the junction between YScO3 and LaY0.5Al0.5O3 (substrate: Sr0.5Pb0.5TiO3(001)) was studied in an ML model of a dielectric-dependent hybrid with spin–orbit coupling (remark: this method failed a lab check), where its VBO (YScO3 − LaAl0.5Y0.5O3) equals 0.10 eV.